ML estimates for possibly hypothetical materials.

1. HgCdTe (Hg fraction 0.3125)/CdS0.1875Se0.3125Te0.5 interface, coherently strained to (001)-oriented ZnTe: ML-HSE06+SOC (remark: this method failed a lab check) electron barrier from the first layer into the second -0.04 eV
2. Sr2Ni4SnPd3 (space group P-4m2): ML-r2SCAN plasma frequency 3.05 eV
3. amorphous Si16.9Ca10.3B7.8Al6.2O45.8N12.9: ML-r2SCAN with HSE06's shift (remark: a learned potential made the glass; this method failed a lab check) predicted Tauc gap 5.57 eV
4. Na3F4 (space group I4/mmm): ML-HSE06 predicted band gap 2.87 eV
5. AlCdGa2CuTe6 (011) surface (space group P1): ML-r2SCAN surface energy 0.34 J/m2
6. NbTaO5 (space group P2_1/c): ML-r2SCAN+U static dielectric constant 48.4
7. CoAs in contact with SiGe(100): ML-r2SCAN interface energy 0.95 J/m²
8. amorphous Ta53Te47 oxide: ML-r2SCAN+rVV10 (remark: a learned potential made the glass) Young's modulus 67 GPa
9. interface between CaV and a-HfSiO4: ML-r2SCAN (remark: a learned potential made the glass; this method failed a lab check) effective work function 3.67 eV
10. Pd8Si2Te (space group I4/mmm): ML-r2SCAN formation energy -0.50 eV/atom
11. Tl2MnSiTe4 (space group I-42m): ML-PBEsol+U, on the structure from r2SCAN+rVV10 electronic permittivity 11.9
12. Al0.875Ga0.125As0.5625P0.4375/AlAsP (P fraction 0.625) interface, coherently strained to (001)-oriented GaAs: ML-HSE06+SOC (remark: this method failed a lab check) electron barrier from the first layer into the second -0.15 eV